ML estimates for real and hypothetical materials.

With ML-r2SCAN, quasi-harmonic to first order, we obtain for BaB2C16 (space group Cmmm) a r²SCAN orientation-averaged coefficient of linear thermal expansion at room temperature of 2.7 ppm/K.

With ML-r2SCAN, quasi-harmonic to first order, we obtain for Li6ZnPo4 (space group P63mc, No. 186) a r²SCAN orientation-averaged coefficient of linear thermal expansion at room temperature of 24.2 ppm/K.

Calculations on AlFe3Ge4SeS3 (space group R3, No. 146) with ML-r2SCAN+rVV10, quasi-harmonic to first order yield a r²SCAN orientation-averaged coefficient of linear thermal expansion at room temperature of 8.5 ppm/K.

With ML-r2SCAN, quasi-harmonic to first order, we obtain for YSc3NiC6 (space group Pmm2, No. 25) a r²SCAN orientation-averaged coefficient of linear thermal expansion at room temperature of 7.9 ppm/K.

Calculations on SrLaMgNbO6 (space group Pc) with ML-r2SCAN, quasi-harmonic to first order yield a r²SCAN orientation-averaged coefficient of linear thermal expansion at room temperature of 9.4 ppm/K.

With ML-r2SCAN, quasi-harmonic to first order, we obtain for Y4CTe2S (space group P2/m, No. 10) a r²SCAN orientation-averaged coefficient of linear thermal expansion at room temperature of 10.7 ppm/K.

Calculations on ErV3CrFe3O13 (space group I41/a) with ML-r2SCAN yield an orientation-averaged linear expansion coefficient α(300 K) of 8.2 ppm/K.

With ML-r2SCAN, quasi-harmonic to first order, we obtain for Ni5Zn4In (space group P4/mmm, No. 123) a r²SCAN orientation-averaged coefficient of linear thermal expansion at room temperature of 14.7 ppm/K.

Calculations on GeSb2SeS3 (space group C2/m, No. 12) with ML-r2SCAN+rVV10, quasi-harmonic to first order yield a r²SCAN orientation-averaged coefficient of linear thermal expansion at room temperature of 19.6 ppm/K.

With ML-r2SCAN+U, we obtain for NdAl26V2IO49 (space group Pbcm) an orientation-averaged linear expansion coefficient α(300 K) of 5.5 ppm/K.

Calculations on Co2NiGe (space group P4/mmm, No. 123) with ML-r2SCAN yield an orientation-averaged linear expansion coefficient α(300 K) of 13.3 ppm/K.

Calculations on Ga8C (space group Pmmm, No. 47) with ML-r2SCAN yield an orientation-averaged linear expansion coefficient α(300 K) of 19.2 ppm/K.

Calculations on Ni3GaSn2 (space group P6/mmm, No. 191) with ML-r2SCAN, quasi-harmonic to first order yield a r²SCAN orientation-averaged coefficient of linear thermal expansion at room temperature of 12.4 ppm/K.

Calculations on MgV2Se6 (space group P21/c) with ML-r2SCAN, quasi-harmonic to first order yield a r²SCAN orientation-averaged coefficient of linear thermal expansion at room temperature of 16.6 ppm/K.

With ML-r2SCAN, we obtain for ZnSiO3 (space group R-3) an orientation-averaged linear expansion coefficient α(300 K) of 7.8 ppm/K.

Calculations on ThRuAsN (space group P4/nmm) with ML-r2SCAN, quasi-harmonic to first order yield a r²SCAN orientation-averaged coefficient of linear thermal expansion at room temperature of 7.5 ppm/K.

Calculations on NbMnRu2 (space group Fm-3m, No. 225) with ML-r2SCAN, quasi-harmonic to first order yield a r²SCAN orientation-averaged coefficient of linear thermal expansion at room temperature of 7.2 ppm/K.

With ML-r2SCAN, we obtain for MgCo2O4 (space group Imma) an orientation-averaged linear expansion coefficient α(300 K) of 5.6 ppm/K.

With ML-r2SCAN+rVV10, we obtain for Bi6MoO12 (space group Cm, No. 8) an orientation-averaged linear expansion coefficient α(300 K) of 10.5 ppm/K.

Calculations on Fr2NaFeF6 (space group Fm-3m, No. 225) with ML-r2SCAN, quasi-harmonic to first order yield a r²SCAN orientation-averaged coefficient of linear thermal expansion at room temperature of 30.1 ppm/K.

With ML-r2SCAN, quasi-harmonic to first order, we obtain for TiNiIr2 (space group P4/mmm, No. 123) a r²SCAN orientation-averaged coefficient of linear thermal expansion at room temperature of 7.7 ppm/K.

Calculations on BeGeN2 (space group Pna21, No. 33) with ML-r2SCAN yield an orientation-averaged linear expansion coefficient α(300 K) of 4.1 ppm/K.

Calculations on Zn3N (space group Fm-3m, No. 225) with ML-r2SCAN, quasi-harmonic to first order yield a r²SCAN orientation-averaged coefficient of linear thermal expansion at room temperature of 21.5 ppm/K.

Calculations on K3TlSnO2F4 (space group P21/c, No. 14) with ML-r2SCAN+rVV10 yield an orientation-averaged linear expansion coefficient α(300 K) of 21.9 ppm/K.